Estimated by a model fitted to DFT

Crystal, Space group, Case, Functional, Remark, Result
calcium difluoride, Fm-3m, complex of vanadium in an interstitial position and carbon in an interstitial position, ML-predicted HSE06 hybrid DFT, shallow levels aren't counted, trap level Et − Ev (2+/1+) 4.56 eV
"In0.5Ga0.5As, with In and Ga in alternate (001) planes (the real alloy is mostly random)", -, Ca on Ga's site next to W on In's site, estimated HSE06, shallow levels aren't counted, (+2/+1) level measured from the valence band maximum 0.3 eV
"Hf0.5Zr0.5O2 in hafnia's polar orthorhombic form, with Hf and Zr in alternate (001) planes", -, C on Hf's site next to interstitial Mn, ML-predicted HSE06, shallow levels aren't counted, transition level for -1/-2 relative to the VBM 4.33 eV
low quartz (SiO2), -, As at an O site paired with substitutional C on the Si sublattice, estimated HSE06, shallow levels aren't counted, (+1/0) level measured from the valence band maximum 3.37 eV
monoclinic HfO2, P21/c, V_O-Ni_i pair, ML-predicted HSE06, shallow levels aren't counted, -1/-2 charge-state transition energy above the VBM 5.21 eV
corundum (Al2O3), -, empty Al lattice site paired with the Lu-on-Al substitution at nearest-neighbour distance, surrogate HSE06, shallow levels aren't counted, position of the +2/+1 level above the VBM 0.66 eV
rhombohedral LaAlO3, -, In on the Al site paired with Y on the Al site, ML-estimated HSE06, shallow levels aren't counted, location of ε(+1/0) above the valence band edge 0.3 eV
Ge-I, -, Au on Ge's site next to interstitial Ge, ML-HSE06, shallow levels aren't counted, +1/0 charge-state transition energy above the VBM 0.51 eV
4H-SiC, P63mc, "complex of a nitrogen atom occupying a carbon site and an extra, interstitial manganese atom", estimated HSE06, shallow levels aren't counted, +3/+2 charge-state transition energy above the VBM 0.41 eV
C, Fd-3m, Au on C's site next to Mg on C's site, ML-predicted HSE06, shallow levels aren't counted, transition level for -2/-3 relative to the VBM 5.2 eV
diamond cubic Si, Fd-3m, S on Si's site next to interstitial Mn, ML-estimated HSE06, shallow levels aren't counted, transition level above valence band (+1/0) 1.03 eV
zinc-blende SiGe, F-43m, "Re atom occupying a Ge site beside a B_Si substitution, an ordered alloy", estimated HSE06, shallow levels aren't counted, +1/0 ionization level above the VBM 0.58 eV